Estimated by a model fitted to DFT

beta-Ga2O3 [C2/m], interstitial Cu next to interstitial O by ML-predicted HSE06 → binding energy (Fermi energy at mid-gap, positive = bound) 0.36 eV
3C-silicon carbide, vanadium diffusing interstitially, q = 0 by surrogate HSE06 → migration barrier 2.59 eV
MgO [Fm-3m], Cl migration by the vacancy mechanism, rock-salt, on O's site, paired with a vacancy of O, charge +3 by estimated r²SCAN → migration barrier 2.26 eV
diamond-cubic germanium [Fd-3m, #227], N<sub>Ge</sub>–Te<sub>Ge</sub> complex by ML-HSE06 → binding energy (neutral defects, positive = bound) 2.14 eV